crystal & symmetry & functional & maximum phonon gap width Δω$_{max}$ [cm⁻¹] \\
\hline
SrMgSeS & R3m & ML-r2SCAN+rVV10 & 0 \\